Estimates, from a fitted model

# ML-estimated band gap energy [eV]; ML-estimated Debye temperature θ_D [kelvins]; ML-estimated melting temperature T_m [kelvin]; ML-estimated bulk modulus [GPa]; ML-estimated Young's modulus [GPa]
FeAgSe1.6Te0.4 | 0.33 177 990 39.8 37.3
O14P4Rb2Sr3 [No. 19] | 6.76 357 1400 46.5 63
Ba3InS4Br | 3.38 217 1600 39.6 53
LiVMo2O9 | 2.46 362 990 46.3 68
Ag9Nb4Rb3S16 | 2.35 166 1100 20.5 24.5
Ga2Se6SnSr | 2.04 204 1100 35.3 47.0
AlN0.9C0.1 | 5.42 944 2600 208 314
Ca8Cl4Co4Fe2O15 | 1.75 396 1500 94 110
Gd2NaRb3Te5 | 2.01 149 1300 21.4 28.9
RbPdBr2.8Cl0.2 | 1.70 135 700 15.7 19.0
CdFeO4Pr | 2.09 391 1700 144 139
ordered Ca0.2Ba0.8O | 4.19 312 2100 80 103
CsCuPSe3 | 1.89 154 860 19.3 25.6
Cl18Cr2Cs4InSb | 2.40 148 710 13.0 17.1
CsPbI1.54Br1.46 | 2.09 110 770 13.6 17.9
Fe0.8Cr0.2H8SO8 [No. 14] | 3.14 398 560 32.0 38.9
Ba2S6SnTl2 | 2.22 176 1100 28.6 37.1
AgS3ScSn | 1.36 254 1200 57 69
Cu2GeO1.82S1.18 | 1.89 322 1100 82 81
Cs4Cu0.75Hg0.25Sb2Cl12 | 1.60 144 720 15.5 18.4
HoNi0.46Pd0.46Sb | 0.13 288 1700 96 127
MgO2 | 6.15 816 1700 151 230
Br3EuTl | 2.48 126 840 20.2 23.2
CaK2O12V4 | 2.87 353 1200 41.3 56